Formula  Symmetry  Method  Resistivity ρ at 300 K [μΩ·cm]
orthorhombic ordered Ba2.5Sr2.5Si6  #65  ML-DFT (r2SCAN)  148
rhombohedral Pt2Ge3  #166  ML-PBEsol + spin-orbit coupling  23.9
monoclinic Cr2TiTe4  #12  ML-DFT (PBEsol)  99
hexagonal Sc4SiC2Sb  #187  ML-DFT (PBEsol)  18.4
cubic HfTiCoNi  #216  ML-DFT (r2SCAN)  35.2
hexagonal ThCuIn  #189  ML-DFT (r2SCAN)  50
monoclinic La6Al4Ni3Ge3  #3  ML-DFT (PBEsol)  188
Cs2Rh3In5  Ibam  ML-DFT (r2SCAN)  87
orthorhombic Ba2ZnNi2  #71  ML-PBEsol + spin-orbit coupling  56
TbPdAl  P-62m  ML-DFT (r2SCAN)  40.5
monoclinic Zn7Cu2Te2  #11  ML-DFT (r2SCAN)  38.0
rhombohedral Li3Cd2N2  #166  ML-DFT (r2SCAN)  20.7